{"compound": "monolayer bismuth oxychloride contacted by palladium (111)", "method": "ML-r2SCAN+rVV10 with HSE06 band edges", "remark": "this method failed a lab check", "barrier height ΦBn [eV]": 0.1}
{"compound": "ordered SrSe₀.₅S₀.₅ (101̄4)", "space_group": "R3̄m, rhombohedral", "method": "ML-r2SCAN+rVV10", "ionisation energy [eV]": 4.7}
{"compound": "YZr2Ga", "space_group": "Cmcm", "system": "(001) surface", "method": "ML-r²SCAN", "vacuum work function [eV]": 3.7}
{"compound": "Sr4ThO2(O2)4", "space_group": "I4/m", "system": "(110) surface", "method": "ML-r²SCAN", "surface formation energy [J m-2]": 0.6}